Estimates for ideal, clean interfaces

{"compound": "lead(111)/ruthenium dioxide (101) (rutile type)", "method": "ML-predicted r2SCAN+rVV10", "remark": "this method has passed no lab check, and failed one on pairs that react", "work of separation [J/m²]": 1.1}